Formula & Symmetry & Functional & Hole mass [m_e] \\
\hline
ZnLi$_2$O$_2$ & P$\bar{3}$m1, trigonal & ML-DFT (r2SCAN) & 1.93 \\
Tl$_3$AsSe$_4$ & Pnma, orthorhombic & ML-DFT (r2SCAN) & 0.90 \\